Surrogate-model predictions

Crystal	Theory	Remark	Interfacial work of separation [J m-2]
monoclinic TaS3(10-2) covered by tetragonal ZrH2(101)	ML-predicted r2SCAN+rVV10	-	1.2
hexagonal ThIr5(10-10) covered by cubic Rh(110)	ML-predicted r2SCAN+rVV10	-	4.4
tetragonal Pt3Ge(101) covered by hexagonal SrPd5(0001)	ML-predicted r2SCAN+rVV10	-	3.5
TaN(10-11) (P-6m2) covered by tetragonal MoSi2(110)	ML-predicted r2SCAN+rVV10	-	4.3
C2/m CuAl(11-2) on Cmce Ga(111)	ML-predicted r2SCAN+rVV10	-	2.2
P6/mmm YSi2(10-10) on F-43m AlSb(100)	ML-predicted r2SCAN+rVV10	this method failed a lab check: work of separation	1
orthorhombic Cu2GeTe3(010) covered by hexagonal Zr5Al3C(10-10)	ML-predicted r2SCAN+rVV10	-	2.3
I-42d CuBS2(101) on Pna21 ZnSiN2(010)	ML-predicted r2SCAN+rVV10	-	1.2
I4/mmm TaNi2(001) on Pm-3m TbHg(110)	ML-predicted r2SCAN+rVV10	-	3.3
cubic Mo(110) covered by tetragonal IrO2(110)	ML-predicted r2SCAN+rVV10	-	4.4
I41md NbAs(001) on P63/mmc Ta4AlC3(0001)	ML-predicted r2SCAN+rVV10	-	4.5
P6/mmm NbB2(0001) on I4/mcm CuAl2(110)	ML-predicted r2SCAN+rVV10	-	4